Machine-learning estimates, not calculations

face-centered cubic Pt(110) on top of WC-type ZrTe(11-20) was studied in ML-r2SCAN+rVV10, where its interfacial work of separation equals 3.9 J m-2.
Within ML-r2SCAN+rVV10, La(001) in contact with NaTaO3(001) (remark: this method failed a lab check: a work of adhesion's change between two substrates) is found to have an interfacial work of separation of 1.4 J m-2.
3C-Ag(111) on top of monoclinic HfZrO4(102) [ferroelectric hafnia (210)] was studied in ML-r2SCAN+rVV10 (remark: this method failed a lab check: work of separation), where its interfacial work of separation equals 0.9 J m-2.
Within ML-r2SCAN+rVV10, γ-Ni(110) on top of face-centered cubic Rh(111) is found to have an interfacial work of separation of 4.2 J m-2.
trigonal Ni2In3(0001) on top of antifluorite Rh2P(111) was studied in ML-r2SCAN+rVV10, where its interfacial work of separation equals 2.3 J m-2.
Pnma PtSi(101) on P-3m1 Ge2Sb2Te5(0001) was studied in ML-r2SCAN+rVV10 (remark: this method failed a lab check: work of separation), where its interfacial work of separation equals 0.9 J m-2.
Within ML-r2SCAN+rVV10, orthorhombic Ti6Ge5(010) on top of cubic Laves phase LuIr2(100) is found to have an interfacial work of separation of 3.8 J m-2.
tetragonal MnAl(201) on top of fcc Cu(100) was studied in ML-r2SCAN+rVV10, where its interfacial work of separation equals 3 J m-2.